Rough figures, taken from calculations and perturbed at random

Crystal & Symmetry & Case & Theory & Kinetic barrier to long-range diffusion (in all three dimensions) [eV] \\
\hline
SiGe & F-43m & B migration by the interstitial mechanism, ordered zinc-blende, charge -1 & approximate r2SCAN & 0.96 \\